Learned estimates of DFT results (not first-principles results).

- cubic Zr3GeO8 (space group P-43m): ML-r²SCAN incompressibility 234 GPa
- triclinic SrUGd11Cu3O24 (1-10) surface (space group P-1): ML-r²SCAN γ_surf 0.93 J/m^2